Approximate values from a learned model (not first-principles results).

## CoAuNb (Imma, No. 74)
ML-r²SCAN results
spin polarisation of current: 13 %

## Ni<sub>5</sub>MnSi (P4/mmm, No. 123)
ML-r²SCAN results
spin polarisation of current: 43 %

## Mn<sub>2</sub>Zr<sub>4</sub>O (Fd-3m, No. 227)
ML-r²SCAN results
spin polarisation of current: 11 %

## Fe6ZnIr (Amm2)
ML-r²SCAN results
spin polarisation of current: 63 %

## Ru<sub>5</sub>Co (Amm2, No. 38)
ML-r²SCAN results
spin polarisation of current: -3 %

## TlPdGd (P-62m, No. 189)
ML-r²SCAN results
spin polarisation of current: -1 %

## Mn<sub>2</sub>RhS<sub>4</sub> (C2/m, No. 12)
ML-r²SCAN results
spin polarisation of current: 48 %

## Cr<sub>6</sub>Ce<sub>6</sub>P<sub>17</sub> (I-43m, No. 217)
ML-r²SCAN results
spin polarisation of current: -15 %

## Fe<sub>3</sub>Nb<sub>4</sub>Mn<sub>3</sub>Si<sub>15</sub> (P-6m2, No. 187)
ML-r²SCAN results
spin polarisation of current: -17 %

## PdCrV<sub>2</sub> (P6/mmm, No. 191)
ML-r²SCAN results
spin polarisation of current: 1 %

## Tl<sub>4</sub>Mn<sub>3</sub>Mg (R-3m, No. 166)
ML-r²SCAN results
spin polarisation of current: 40 %

## FeZr<sub>8</sub>Ca<sub>3</sub>O<sub>8</sub> (R3m, No. 160)
ML-r²SCAN results
spin polarisation of current: -8 %